Machine-learning estimates, not calculations

At the ML-predicted r²SCAN+rVV10 level, a tetragonal YB4 (001)/monoclinic LaNbO4 (110) stack (remark: this method failed a lab check: work of separation) shows an interface separation energy of 2.3 J/m2.

According to ML-predicted r²SCAN+rVV10, a cubic Ti3AlC (110)/cubic CdSe (110) stack (remark: this method failed a lab check: work of separation) has an interface separation energy of 2.7 J/m2.

At the ML-predicted r²SCAN+rVV10 level, P3121 BaZnO2(01-12) on F-43m ScNiSb(100) shows an interface separation energy of 1.8 J/m2.

At the ML-predicted r²SCAN+rVV10 level, P-6m2 ZrTe(10-11) on R-3m NaHoS2(0001) (remark: this method failed a lab check: work of separation) shows an interface separation energy of 1 J/m2.

At the ML-predicted r²SCAN+rVV10 level, a hexagonal AlB2 (0001)/cubic ThRh3 (111) stack shows an interface separation energy of 4.7 J/m2.

According to ML-predicted r²SCAN+rVV10, an orthorhombic Ni3B (001)/monoclinic HgCdO2 (100) stack (remark: this method failed a lab check: work of separation) has an interface separation energy of 1.9 J/m2.

According to ML-predicted r²SCAN+rVV10, a cubic TbNiSb (100)/trigonal Te (10-10) stack has an interface separation energy of 1.3 J/m2.

At the ML-predicted r²SCAN+rVV10 level, a tetragonal TaRu (101)/hexagonal BN (0001) stack (remark: this method failed a lab check: work of separation) shows an interface separation energy of 0.8 J/m2.

At the ML-predicted r²SCAN+rVV10 level, a tetragonal Mo2N (001)/hexagonal SrCuAs (10-10) stack (remark: this method failed a lab check: work of separation) shows an interface separation energy of 1.7 J/m2.

At the ML-predicted r²SCAN+rVV10 level, P-31m BaSb2O6(10-12) on P4/nmm BiOCl(001) shows an interface separation energy of 0.5 J/m2.

At the ML-predicted r²SCAN+rVV10 level, a hexagonal Nb3S4 (10-10)/cubic TmIn3 (100) stack shows an interface separation energy of 1.7 J/m2.

At the ML-predicted r²SCAN+rVV10 level, a rhombohedral Ni3S2 (10-11)/cubic Ta (110) stack shows an interface separation energy of 3.7 J/m2.

According to ML-predicted r²SCAN+rVV10, P-3m1 La2O2S(0001) on P6/mmm Li3N(10-10) has an interface separation energy of 1 J/m2.

According to ML-predicted r²SCAN+rVV10, a cubic Lu2Sn2O7 (110)/tetragonal Cu2ZnGeS4 (110) stack has an interface separation energy of 0.7 J/m2.

According to ML-predicted r²SCAN+rVV10, a cubic BeTe (100)/tetragonal NdOCl (001) stack has an interface separation energy of 0.6 J/m2.

According to ML-predicted r²SCAN+rVV10, a hexagonal Mg (10-10)/orthorhombic YCuS2 (100) stack (remark: this method failed a lab check: work of separation) has an interface separation energy of 0.7 J/m2.

At the ML-predicted r²SCAN+rVV10 level, Fm-3m PaAs(100) on Fm-3m Co2FeAl(110) shows an interface separation energy of 3.3 J/m2.

According to ML-predicted r²SCAN+rVV10, a cubic LaNi2 (100)/cubic RbF (100) stack (remark: this method failed a lab check: work of separation) has an interface separation energy of 0.6 J/m2.

At the ML-predicted r²SCAN+rVV10 level, an orthorhombic BaPd (111)/tetragonal Ni2B (101) stack shows an interface separation energy of 2.3 J/m2.

At the ML-predicted r²SCAN+rVV10 level, a monoclinic Ba3As14 (010)/cubic K2PtCl6 (110) stack shows an interface separation energy of 0.5 J/m2.

At the ML-predicted r²SCAN+rVV10 level, a hexagonal Mg (0001)/cubic K2Se (111) stack (remark: this method failed a lab check: work of separation) shows an interface separation energy of 0.3 J/m2.

At the ML-predicted r²SCAN+rVV10 level, a tetragonal LaCuOS (001)/tetragonal Cu2ZnSnSe4 (100) stack shows an interface separation energy of 0.9 J/m2.

At the ML-predicted r²SCAN+rVV10 level, P21/m ZrTe3(10-1) on F-43m GaN(110) (remark: this method failed a lab check: work of separation) shows an interface separation energy of 0.7 J/m2.

According to ML-predicted r²SCAN+rVV10, a cubic NaCl (100)/orthorhombic PbCl2 (100) stack has an interface separation energy of 0.2 J/m2.

According to ML-predicted r²SCAN+rVV10, Fm-3m LaH2(111) on P213 PtAl(111) has an interface separation energy of 3.1 J/m2.

According to ML-predicted r²SCAN+rVV10, Pm-3m CoGa(110) on P-3m1 Ba3MgNb2O9(11-20) (remark: this method failed a lab check: work of separation) has an interface separation energy of 1.2 J/m2.

At the ML-predicted r²SCAN+rVV10 level, P-3m1 PdTe2(0001) on R-3m Ba2PCl(0001) (remark: this method failed a lab check: work of separation) shows an interface separation energy of 0.3 J/m2.

At the ML-predicted r²SCAN+rVV10 level, an orthorhombic VB (111)/cubic MgO (100) stack (remark: this method failed a lab check: work of separation) shows an interface separation energy of 0.8 J/m2.

At the ML-predicted r²SCAN+rVV10 level, Be(0001) on Sc2Si2O7(110) (thortveitite structure) (remark: this method failed a lab check: a work of adhesion's change between two substrates) shows a work of interfacial separation per unit area of 0.8 J/m2.

At the ML-predicted r²SCAN+rVV10 level, a trigonal PtSe2 (0001)/cubic YB6 (111) stack shows an interface separation energy of 0.7 J/m2.

At the ML-predicted r²SCAN+rVV10 level, Fm-3m ZrN(100) on Fm-3m TbTe(100) shows an interface separation energy of 1 J/m2.

At the ML-predicted r²SCAN+rVV10 level, a cubic CoGa (110)/hexagonal C (0001) stack shows an interface separation energy of 0.3 J/m2.